| Formula | Space group | Functional | Result |
|---|---|---|---|
| P4Te3 | Pnma | ML-r2SCAN | electronic permittivity by r2SCAN 8.4 |
| K2S(CN)6 | P-31m | ML-r2SCAN | electronic permittivity 2.39 |
| Ag2TiTe2S | Cmc2_1 | ML-r2SCAN | electronic permittivity by r2SCAN 11.4 |
| C12H24INaO6 | R-3 | ML-r2SCAN | electronic permittivity 2.45 |
| MgBe2P2 | P-4m2 | ML-r2SCAN and r2SCAN+rVV10 | electronic permittivity 8.5 |
| Ge2TeS4 | C2/m | ML-r2SCAN | electronic permittivity by r2SCAN 8.2 |
| MgTmAlS4 | I-4 | ML-HSE06 | electronic permittivity 4.88 |
| SrBe3O4 | P-62c | ML-r2SCAN | electronic permittivity 3.01 |
| Na6Ca5TaOs3N15 | C2/c | ML-r2SCAN | electronic permittivity 5.40 |
| Pb2CdCrO6 | P-1 | ML-r2SCAN and r2SCAN+rVV10 | electronic permittivity 5.08 |
| La2PtO4 | P-3m1 | ML-r2SCAN | electronic permittivity 5.73 |
| Hg5Cd12GeTe6S12 | P1 | ML-r2SCAN | electronic permittivity by r2SCAN 7.62 |
| Ag7HgThTa7O24 | R3 | ML-r2SCANh | electronic permittivity 5.29 |
| SrSn2O3 | P-1 | ML-r2SCAN | electronic permittivity 5.13 |
| KBiSnS4 | P2_1 | ML-r2SCAN and r2SCAN+rVV10 | electronic permittivity 5.85 |
| SrFeSbH5C4O3 | I4/mmm | ML-r2SCAN and r2SCAN+rVV10 | electronic permittivity 3.66 |
| C10H13NO3 | P-1 | ML-r2SCAN | electronic permittivity 2.76 |
| lutetium niobate | Cm | ML-HSE06 | electronic permittivity 4.36 |
| YLuTi2NiO8 | P-4 | ML-r2SCAN | electronic permittivity 5.37 |
| Sr2LaCoO5 | P2_1/m | ML-HSE06 | electronic permittivity 4.12 |
| Tb4Hf3Al8Si6O36 | P-3m1 | ML-r2SCAN | electronic permittivity 3.33 |
| Zn3UO6 | R-3 | ML-r2SCAN | electronic permittivity by r2SCAN 4.67 |
| Bi2Ca6O9 | C2 | ML-r2SCAN | electronic permittivity by r2SCAN 4.33 |
| Hg3Mo8Se16 | P-3m1 | ML-r2SCAN and r2SCAN+rVV10 | electronic permittivity 12.8 |
| Sr2LaRuO6 | R-3 | ML-HSE06 | electronic permittivity 4.74 |
| CaAgSnSbO6 | R-3 | ML-HSE06 | electronic permittivity 3.53 |
| cesium hexafluorozirconate | P-3m1 | ML-HSE06 | electronic permittivity 2.19 |
| ZrTiSn8O20 | P-1 | ML-HSE06 | electronic permittivity 4.14 |
| Cs2Th(AsO4)2 | I41/amd | ML-HSE06 | electronic permittivity 2.91 |
| Ga5Al7O16 | Cmcm | ML-r2SCAN | electronic permittivity by r2SCAN 3.51 |
| GeMoO4 | Pna2_1 | ML-r2SCANh | electronic permittivity 6.53 |
| Tl2Hg2PdCl8 | C2/m | ML-r2SCAN and r2SCAN+rVV10 | electronic permittivity 4.12 |